Estimates for ideal, clean interfaces

Calculations on R-3m BaNiF6(11-20) on I-42d CuGaS2(101) with estimated r2SCAN+rVV10 yield a work of separation of 0.6 J/m².
Calculations on V<sub>5</sub>Si<sub>3</sub> (110) with a MoGe<sub>2</sub> (001) overlayer with estimated r2SCAN+rVV10 yield a work of separation of 4.2 J/m².
With estimated r2SCAN+rVV10, we obtain for LuIr<sub>2</sub> (111) with a PrCd (100) overlayer a work of separation of 3.83 J/m².
Calculations on Ag<sub>2</sub>ZnSnS<sub>4</sub> (001) with an YMg (110) overlayer with estimated r2SCAN+rVV10 (remark: this method failed a lab check: work of separation) yield a work of separation of 2.17 J/m².
Calculations on I4/mcm Nb5Si3(101) on P4/mmm TiAl(101) with estimated r2SCAN+rVV10 yield a work of separation of 3.74 J/m².
With estimated r2SCAN+rVV10, we obtain for Ar (111) with an IrSi (101) overlayer (remark: this method failed a lab check: work of separation) a work of separation of 0.21 J/m².
With estimated r2SCAN+rVV10, we obtain for Bi<sub>2</sub>O<sub>2</sub>Se (112) with a BeTe (110) overlayer a work of separation of 0.56 J/m².
With estimated r2SCAN+rVV10, we obtain for KCl (110) with a RbSmSe<sub>2</sub> (10-14) overlayer a work of separation of 0.39 J/m².
With estimated r2SCAN+rVV10, we obtain for BaAl<sub>2</sub>O<sub>4</sub> (0001) with a TaS<sub>2</sub> (0001) overlayer (remark: this method failed a lab check: work of separation) a work of separation of 0.51 J/m².
Calculations on Sn-terminated Zr<sub>2</sub>SnC (0001) (211 MAX type) covered by Pt<sub>3</sub>Sn (111) with estimated r2SCAN+rVV10 (remark: this method has passed no lab check, and failed one on pairs that react) yield a work of separation of 2.75 J/m².
Calculations on F-43m GaAs(110) on P4/nmm BaHfN2(001) with estimated r2SCAN+rVV10 yield a work of separation of 0.5 J/m².
With estimated r2SCAN+rVV10, we obtain for OsB<sub>2</sub> (210) (ruthenium diboride type) covered by Sc (0001) (remark: this method has passed no lab check, and failed one on pairs that react) a work of separation of 4.31 J/m².